These calculated values have been blurred a little, so none is exact.

Density functional theory with approximate HSE06 puts the impurity segregation energy (interface minus bulk In0.5Al0.5As) for Cu as an interstitial at the interface of In0.5Al0.5As on In0.5Ga0.5As(001) (1.44×10¹⁴ per cm²) at about -0.03 eV.
Using approximate r2SCAN, we find that the 3D migration barrier for Al migration by the vacancy mechanism in Ru (P63/mmc, hcp, on Ru's site, paired with a vacancy of Ru) is about 2.23 eV.
Density functional theory with approximate HSE06 puts the impurity segregation energy (interface minus bulk GaAs) for the hydrogen interstitial at the interface between AlAs and the GaAs(001) substrate (1.56×10¹⁴ per cm²) (remark: a nearly equal site gives another shift) at about -0.07 eV.
For vacancy-mediated vanadium diffusion on the titanium sublattice in hcp titanium (P63/mmc) (remark: The search reached its limit of time before it had tried every likely hop, so a lower path is likelier than usual), the solute-vacancy binding energy (positive = attractive) expected from approximate r2SCAN is about 0.1 eV.
In approximate HSE06 + SOC, the ΔΦBn associated with a-Co0.50Si0.50/Si interface model 3 with P_Si in plane 4 (site 1, 4 Si in the first shell) is about -0.9 eV.
